Estimated by a model fitted to DFT

α-Al2O3 [R-3c], S on O's site next to Ti on Al's site / ML-HSE06 / binding energy for all-neutral constituents: 0.26 eV
SiC [P63mc], +1 state of Sc(i), 4H / estimated r2SCAN / kinetic barrier to long-range diffusion: 2.52 eV
diamond cubic Si [Fd-3m], N_i interstitial beside an extra, interstitial lithium atom / surrogate HSE06 / neutral-state association energy: 1.66 eV
monoclinic HfO2 [P21/c], interstitial Fe paired with C substituting for O at nearest-neighbour distance / ML-predicted HSE06 / binding energy (positive if they attract) (C_O(+1) + Fe_i(+1) → C_O–Fe_i(+2)): 1.4 eV